Estimated by a model fitted to DFT

Formula & Symmetry & System & Functional & Activation energy for migration [eV] \\
\hline
YOF & R-3m & vacancy-mediated Ta_Y (V_Y partner) with charge -1, rhombohedral & ML-HSE06 & 3.43 \\